Machine-learning estimates:

amorphous Si91Zr9 oxynitride with 12% N
functional: ML-r2SCAN+rVV10
remark: a learned potential made the glass
formation energy: -2.74 eV/atom

amorphous As16Se60Te24
functional: ML-r2SCAN+rVV10
remark: a learned potential made the glass
formation energy: 0.06 eV/atom

amorphous As₁₄Ge₄Pb₈₂
functional: ML-r2SCAN+rVV10
remark: a learned potential made the glass
formation energy: 0.01 eV/atom

amorphous 94MgO-6BaO (mol%)
functional: ML-r2SCAN+rVV10
remark: a learned potential made the glass
formation energy: -2.82 eV/atom

amorphous 38.9Nb₂O₅-61.1TeO₂ (mol%)
functional: ML-r2SCAN+rVV10
remark: a learned potential made the glass
formation energy: -2.14 eV/atom

amorphous Sn₁₄Ge₈₆
functional: ML-r2SCAN+rVV10
remark: a learned potential made the glass
formation energy: 0.18 eV/atom

amorphous Si₀.₅₂Ca₀.₂₂La₀.₁₄B₀.₁₂O₀.₆₆N₀.₆₆
functional: ML-r2SCAN+rVV10
remark: a learned potential made the glass
formation energy: -2.20 eV/atom

amorphous Ni56Co22B22
functional: ML-DFT (r2SCAN)
remark: a learned potential made the glass
formation energy: -0.03 eV/atom

amorphous Ni₆₃Si₂₉P₈
functional: ML-DFT (r2SCAN)
remark: a learned potential made the glass
formation energy: -0.42 eV/atom

amorphous Mo35Si26Al22Hf17 oxide
functional: ML-r2SCAN+rVV10
remark: a learned potential made the glass
formation energy: -2.87 eV/atom

amorphous W83Fe17 oxynitride with 50% N
functional: ML-r2SCAN+rVV10
remark: a learned potential made the glass
formation energy: -1.33 eV/atom

amorphous C₈₄B₈N₈ (mass density 3.281 g cm⁻³)
functional: ML-r2SCAN+rVV10
remark: a learned potential made the glass
formation energy: 0.49 eV/atom

amorphous As₃₆In₄₀Se₂₄
functional: ML-r2SCAN+rVV10
remark: a learned potential made the glass
formation energy: -0.31 eV/atom

amorphous Al61Sr32Si7 oxide
functional: ML-r2SCAN+rVV10
remark: a learned potential made the glass
formation energy: -3.25 eV/atom

amorphous Ge₂₅Te₅₂Se₂₃
functional: ML-r2SCAN+rVV10
remark: a learned potential made the glass
formation energy: -0.02 eV/atom

amorphous Si₆₅H₃₅ (mass density 2.067 g cm⁻³)
functional: ML-r2SCAN+rVV10
remark: a learned potential made the glass
formation energy: 0.21 eV/atom